Machine-learning estimates, not calculations

bixbyite Y2O3, Ag at an Y site next to Hf at an Y site; estimated HSE06; binding energy in the neutral charge state 4.45 eV
θ-Al2O3, nearest-neighbor pair of a vacancy on the O site and Y replacing an Al atom; ML-HSE06; complex binding energy with E_F at mid-gap 0.77 eV
diamond cubic Si in Fd-3m, Ag_Si-Ag_Si pair; ML-estimated HSE06; defect-pair binding energy for Ag_Si(-1) + Ag_Si(-1) → Ag_Si–Ag_Si(-2) 1.55 eV
4H-SiC, potassium on the silicon site beside an Al_Si substitution; estimated HSE06; binding energy associated with Al_Si(0) + K_Si(+1) + h⁺ → Al_Si–K_Si(+2) 0.96 eV
wurtzite GaN, complex of copper on the gallium site and lithium on the gallium site; surrogate HSE06; charge-conserving binding energy for Cu_Ga(-1) + Li_Ga(-1) → Cu_Ga–Li_Ga(-2) 0.08 eV
monoclinic Ga2O3, nearest-neighbor pair of Ta replacing a Ga atom and Mn on the Ga site; ML-estimated HSE06; binding energy at E_F = mid-gap 0.37 eV
bixbyite Sc2O3, Nb atom occupying a Sc site next to a V_Sc vacancy; ML-estimated HSE06; binding energy of the -3 complex 0.27 eV
bixbyite In2O3 in Ia-3, Be on the In site next to a C_i interstitial; estimated HSE06; stabilization energy of the pair in Be_In(-1) + C_i(+2) → Be_In–C_i(+1) 2.66 eV
β-Si3N4, Zr substituting for Si paired with one O atom in place of a host N atom at nearest-neighbour distance; ML-estimated HSE06; binding energy in the neutral charge state 1.13 eV
m-ZrO2, complex of a Ga_Zr substitution and an indium atom occupying a zirconium site; ML-HSE06; pair binding energy for a Fermi level at the conduction band's bottom -0.02 eV
germanium, substitutional Be on the Ge site directly beside Al at a site normally held by Ge; surrogate HSE06; binding energy with the Fermi level at mid-gap -0.83 eV
diamond (C), 1NN complex of Pd occupying one C site with an interstitial H atom; ML-estimated HSE06; defect-pair binding energy for Pd_C(0) + H_i(0) → Pd_C–H_i(0) 2.22 eV
CuAu-I ordered InGaAs2, Mo-on-In substitution directly beside Re at a site normally held by In, an ordered alloy; surrogate HSE06; reaction energy gain for Mo_In(+1) + Re_In(+1) → Mo_In–Re_In(+2) -0.16 eV
zircon-type ZrSiO4, Ni substituting for Si in the first coordination shell of W on the Zr sublattice; ML-predicted HSE06; neutral-state association energy 4.01 eV
zinc-blende CdTe, W-on-Cd substitution directly beside Sn occupying one Cd site; estimated HSE06; binding energy (positive if they attract) (Fermi level at mid-gap) -0.07 eV
monoclinic HfO2, magnesium replacing a hafnium atom beside arsenic at an oxygen site; ML-estimated HSE06; pair binding energy (As_O(+3) + Mg_Hf(-2) → As_O–Mg_Hf(+1)) 3.1 eV
wurtzite AlN in P63mc, As on N's site next to Sn on Al's site; surrogate HSE06; energy released by the reaction As_N(0) + Sn_Al(+1) → As_N–Sn_Al(+1) 0.24 eV
rutile SnO2, P_Sn-Sb_Sn pair; surrogate HSE06; binding energy (positive if they attract) (between neutral defects) -0.23 eV
alpha-quartz GeO2 in P3121, fluorine substituting for oxygen paired with a Ti_Ge substitution; surrogate HSE06; binding energy of the +1 complex 0.42 eV
InGaZnO4 in P2/m, first-neighbour pair formed by one Nb atom in place of a host In atom and Cd on the Ga sublattice, an ordered alloy; surrogate HSE06; charge-neutral pair binding energy 3.1 eV
bulk 2H-MoS2, substitutional Re on the Mo site in the first coordination shell of substitutional Re on the Mo site; estimated HSE06; binding energy (positive if they attract) (Fermi level at the conduction band's bottom) 0.26 eV
hexagonal La2O3, interstitial Co as a nearest neighbour of an extra Cu atom between lattice sites; ML-predicted HSE06; fixed-charge binding energy for Co_i(-1) + Cu_i(-1) → Co_i–Cu_i(-2) 0.43 eV
HfZrO4 in Pc, vacancy on the Zr sublattice adjacent to a single O interstitial, an ordered alloy; ML-predicted HSE06; binding energy (positive if they attract) (v_Zr(0) + O_i(0) → v_Zr–O_i(0)) 2.2 eV